Estimates from a network trained on simulations for materials that may not exist:

ML-r2SCAN with HSE06 band edges gives a Ni-on-In antisite defect (Ni_In) in NiInGaF6 [P1, #1] (remark: further charges may be stable) a transition level above valence band (+1/0) of 1.46 eV.
ML-r2SCAN+rVV10 predicts that Ta(110) on TaB(111) (CrB structure) (remark: this method failed a lab check) has a work of separation of 5.16 J/m².